Neural-network predictions for materials that may not exist (not simulated directly).

Crystal  Symmetry  Theory  Poisson's ratio
Ta$_{3}$TiV$_{6}$Ga$_{4}$Mo$_{12}$  F-43m  ML-DFT-r2SCAN  0.333
LiNi$_{2}$TeO$_{6}$  R3  ML-r2SCAN+U  0.286
Cs$_{3}$Ga$_{2}$S$_{2}$  R-3m  ML-DFT-r2SCAN  0.301
CdInIrO$_{6}$  P31m  ML-DFT-r2SCAN  0.341
K$_{2}$SO$_{4}$  Pnma  ML-DFT-r2SCAN  0.270
V$_{5}$CdSb$_{2}$  I4/mcm  ML-DFT-r2SCAN  0.214
GdPd$_{3}$  R-3m  ML-DFT-r2SCAN  0.347
Y$_{5}$In$_{2}$Ga$_{7}$Ir$_{3}$  P-6m2  ML-DFT-r2SCAN  0.282